Similarly, the ML-estimated incompressibility of Co85 Si15 is 217 GPa.

Typical ML-estimated bulk modulus B of As1 N1 Nb2: 152 GPa

Chapter 3 focuses on Ho0.94Ce0.06B4, with an ML-estimated bulk modulus of 205 GPa.

Correction: the ML-estimated bulk modulus K of Hf1.04Mn1.06La0.27P0.63 is 125 GPa.